Neither calculated nor measured, every value below is a machine-learned model's estimate of what the named method would find. Some random noise has been added.

For a dopant-vacancy complex of composition Ga3CV in diamond-cubic Ge, the cluster binding energy (isolated neutral vacancy and dopants minus the neutral cluster) expected from ML-HSE06 is 1.6 eV.
We report the ML-HSE06 Eb (> 0 is attractive) for neutral pair from neutral constituents for a complex of a Mn dopant on a Si site and a vanadium dopant on a Ge site in zincblende Si0.5Ge0.5 (ordered alloy structure) as 3.1 eV.
We report the ML-HSE06 Eb for neutral defects (positive means attraction) for a manganese–oxygen defect pair (Mn_i–O_i) in germanium as 0.90 eV.
ML-HSE06 | a vacancy with one C on neighbouring lattice sites in diamond-cubic germanium (No. 227) with palladium at an interstitial site attached | trapping energy (energy released when the neutral cluster binds one more neutral interstitial) | 3.5 eV
With the ML-HSE06 functional, the pair binding energy for neutral pair from neutral constituents (> 0 is attractive) for an aluminum interstitial defect neighboring a vanadium interstitial defect in germanium works out to 1.5 eV.
Estimated binding energy E_b for neutral defects (positive means attraction) for Co on Si's site next to interstitial C in diamond cubic Si (Fd-3m) (ML-HSE06): 2.0 eV.
In the case of an interstitial silver atom added to the Al3V cluster in Ge, the interstitial trapping energy (energy before capture minus energy after, neutral charge states throughout) from ML-HSE06 is about 2.9 eV.
Checked the ML-HSE06 interstitial trapping energy (energy before capture minus energy after, neutral charge states throughout) for one silver atom in an interstitial position trapped by the CV complex in Si-I and got 4.90 eV.
With exchange and correlation described by ML-HSE06, the E_bind for neutral defects (positive means attraction) for a Crᵢ-Liᵢ pair in diamond-cubic Ge (Fd3̄m) is about 1.2 eV.
